Estimates for ideal, clean interfaces

formula; theory; remark; work of separation [J/m²]
ScAl3 (100) [Pm-3m] with a ScPt3 (111) [Pm-3m] overlayer; estimated r2SCAN+rVV10; -; 3.98
I4/mcm CuAl2(101) on Pn-3m Ag2O(100); estimated r2SCAN+rVV10; this method failed a lab check: work of separation; 3.33
Pm-3m AuZn(100) on Cmcm ZrSi(111); estimated r2SCAN+rVV10; -; 2.43
NiAs (10-10) [P63/mmc] with a FeNi3 (110) [Pm-3m] overlayer; estimated r2SCAN+rVV10; -; 3.5
CuGaO2 (01-12) [R-3m] with an AuBr (001) [P42/ncm] overlayer; estimated r2SCAN+rVV10; -; 0.31
Y (0001) coating on VN (110); estimated r2SCAN+rVV10; this method has passed no lab check, and failed one on pairs that react; 3.84
BeSe (100) [F-43m] with a NbC (100) [Fm-3m] overlayer; estimated r2SCAN+rVV10; this method failed a lab check: work of separation; 1.19
ZrB12 (111) [Fm-3m] with a LuMg (111) [Pm-3m] overlayer; estimated r2SCAN+rVV10; -; 5.04
PdSi (111) [Pnma] with a TiN (100) [Fm-3m] overlayer; estimated r2SCAN+rVV10; -; 1.44
C (111) [Fd-3m] with an InP (110) [F-43m] overlayer; estimated r2SCAN+rVV10; -; 2.21
AuZn (110) [Pm-3m] with a CuAl2 (211) [I4/mcm] overlayer; estimated r2SCAN+rVV10; -; 2.35
Fd-3m SrPd2(111) on Fm-3m Ag(100); estimated r2SCAN+rVV10; -; 1.78
Fe4N (110) [Pm-3m] with a Ti2InN (0001) [P63/mmc] overlayer; estimated r2SCAN+rVV10; -; 4.73
Rb2P3 (111) [Fmmm] with a VTc (110) [Pm-3m] overlayer; estimated r2SCAN+rVV10; this method failed a lab check: work of separation; 1.89
MoO2 (100) [P42/mnm] with a Cu (111) [Fm-3m] overlayer; estimated r2SCAN+rVV10; -; 1
ZnS (110) [F-43m] with a HfRu (110) [Pm-3m] overlayer; estimated r2SCAN+rVV10; this method failed a lab check: work of separation; 2.27